Machine-learning estimates, not calculations

Fm-3m Au(110) on Fm-3m NaF(100) was studied in estimated r2SCAN+rVV10 (remark: this method failed a lab check: work of separation), where its work of separation equals 0.4 J/m². Within estimated r2SCAN+rVV10, a film of Co2MnGa(111) on NiGe(101) is found to have a work of separation of 4 J/m².